Approximate values from a learned model for materials that may not exist.

We ran ML-r2SCAN with HSE06 band edges on a Pd/O-terminated diamond (110) Schottky contact (remark: this method failed a lab check) and found that its electron barrier is 2.96 eV.

We ran ML-r2SCAN with HSE06 band edges on a HfPt₃/AlP (001) Schottky contact (remark: this method failed a lab check) and found that its electron barrier is 0.73 eV.